| Crystal | Method | Remark | Electron barrier [eV] |
|---|---|---|---|
| Ba$_{0.8}$Ge$_{0.2}$O$_{1.2}$ deposited on GaN | ML-r2SCAN with hybrid band edges | a learned potential made the glass; this method failed a lab check | 1.10 |
| Sc$_{0.7}$La$_{0.3}$O$_{1.5}$ deposited on monolayer WSe$_{2}$ | ML-r2SCAN with hybrid band edges | a learned potential made the glass; this method failed a lab check | 2.65 |
| Sr$_{0.7}$Nb$_{0.3}$O$_{1.45}$ deposited on 4H-SiC | ML-r2SCAN with hybrid band edges | a learned potential made the glass; this method failed a lab check | -0.35 |
| GeSrN$_{2}$ deposited on 4H-SiC | ML-r2SCAN with hybrid band edges | a learned potential made the glass; this method failed a lab check | -0.37 |
| La$_{0.5}$Si$_{0.5}$N$_{1.17}$ deposited on 4H-SiC | ML-r2SCAN with hybrid band edges | a learned potential made the glass; this method failed a lab check | 0.39 |
| Al$_{0.8}$Si$_{0.2}$O$_{0.64}$N$_{0.64}$ deposited on 4H-SiC | ML-r2SCAN with hybrid band edges | a learned potential made the glass; this method failed a lab check | 0.82 |
| Al$_{0.6}$Ta$_{0.4}$O$_{2.2}$ deposited on GaN | ML-r2SCAN with hybrid band edges | a learned potential made the glass; this method failed a lab check | 2.07 |
| Nb$_{0.9}$Ta$_{0.1}$O$_{2.5}$ deposited on Ge | ML-r2SCAN with hybrid band edges | a learned potential made the glass; this method failed a lab check | 1.04 |
| GaScO$_{3}$ deposited on GaN | ML-r2SCAN with hybrid band edges | a learned potential made the glass; this method failed a lab check | 1.18 |
| Nb$_{2}$Zr$_{2}$O$_{9}$ deposited on InGaAs$_{2}$ | ML-r2SCAN with hybrid band edges | a learned potential made the glass; this method failed a lab check | 1.73 |
| Ta$_{0.6}$La$_{0.4}$O$_{2.1}$ deposited on GaN | ML-r2SCAN with hybrid band edges | a learned potential made the glass; this method failed a lab check | 1.69 |
| SiO$_{0.8}$N$_{0.8}$ deposited on AlGaAs$_{2}$ | ML-r2SCAN with hybrid band edges | a learned potential made the glass; this method failed a lab check | 2.24 |
| B$_{0.8}$Sc$_{0.2}$O$_{1.5}$ deposited on 4H-SiC | ML-r2SCAN with hybrid band edges | a learned potential made the glass; this method failed a lab check | 2.68 |
| Y$_{0.6}$Ge$_{0.4}$O$_{1.7}$ deposited on GaN | ML-r2SCAN with hybrid band edges | a learned potential made the glass; this method failed a lab check | 1.40 |
| La$_{0.6}$Be$_{0.4}$O$_{1.3}$ deposited on SiGe$_{3}$ | ML-r2SCAN with hybrid band edges | a learned potential made the glass; this method failed a lab check | 2.77 |
| HfO$_{1.71}$N$_{0.19}$ deposited on 3C-SiC | ML-r2SCAN with hybrid band edges | a learned potential made the glass; this method failed a lab check | 2.16 |
| Sr$_{0.6}$B$_{0.4}$O$_{0.73}$N$_{0.31}$ deposited on GaSb | ML-r2SCAN with hybrid band edges | a learned potential made the glass; this method failed a lab check | 1.73 |
| amorphous Sm0.9Al0.1O1.09N0.27 on monolayer WSe2 | ML-r2SCAN with hybrid band edges | a learned potential made the glass; this method failed a lab check; 4f levels left out | 2.28 |
| Hf$_{x}$Ge$_{1-x}$O$_{2}$ (x = 0.6) deposited on GaN | ML-r2SCAN with hybrid band edges | a learned potential made the glass; this method failed a lab check | 1.71 |
| amorphous Ti0.6Ca0.4O1.6 on monolayer WSe2 | ML-r2SCAN with hybrid band edges | a learned potential made the glass; this method failed a lab check | 1.26 |
| Y$_{0.6}$Lu$_{0.4}$O$_{1.5}$ deposited on GaN | ML-r2SCAN with hybrid band edges | a learned potential made the glass; this method failed a lab check | 1.32 |
| Ho$_{0.6}$Sn$_{0.4}$O$_{1.7}$ deposited on GaN | ML-r2SCAN with hybrid band edges | a learned potential made the glass; this method failed a lab check; 4f levels left out | 0.04 |
| Sc$_{0.6}$Zr$_{0.4}$O$_{1.7}$ deposited on 3C-SiC | ML-r2SCAN with hybrid band edges | a learned potential made the glass; this method failed a lab check | 2.31 |
| B$_{0.7}$Hf$_{0.3}$O$_{1.65}$ deposited on monolayer MoSe$_{2}$ | ML-r2SCAN with hybrid band edges | a learned potential made the glass; this method failed a lab check | 2.41 |
| Ta$_{0.9}$Ga$_{0.1}$O$_{2.4}$ deposited on monolayer WSe$_{2}$ | ML-r2SCAN with hybrid band edges | a learned potential made the glass; this method failed a lab check | 0.28 |
| P$_{0.6}$Mg$_{0.4}$O$_{1.9}$ deposited on GaN | ML-r2SCAN with hybrid band edges | a learned potential made the glass; this method failed a lab check | 4.14 |
| amorphous Ca2La2O5 on monolayer WSe2 | ML-r2SCAN with hybrid band edges | a learned potential made the glass; this method failed a lab check | 2.89 |
| Nb$_{0.8}$Be$_{0.2}$O$_{1.89}$N$_{0.21}$ deposited on 4H-SiC | ML-r2SCAN with hybrid band edges | a learned potential made the glass; this method failed a lab check | -0.39 |
| Zr$_{0.6}$Hf$_{0.4}$O$_{1.45}$N$_{0.36}$ deposited on Si | ML-r2SCAN with hybrid band edges | a learned potential made the glass; this method failed a lab check | 0.84 |
| Si$_{0.8}$Tb$_{0.2}$O$_{1.9}$ deposited on GaN | ML-r2SCAN with hybrid band edges | a learned potential made the glass; this method failed a lab check; 4f levels left out | 3.55 |
| amorphous Ti0.8Be0.2O1.8 on Si | ML-r2SCAN with hybrid band edges | a learned potential made the glass; this method failed a lab check | 0.15 |
| Ho$_{0.7}$Si$_{0.3}$O$_{1.41}$N$_{0.16}$ deposited on 4H-SiC | ML-r2SCAN with hybrid band edges | a learned potential made the glass; this method failed a lab check; 4f levels left out | 0.93 |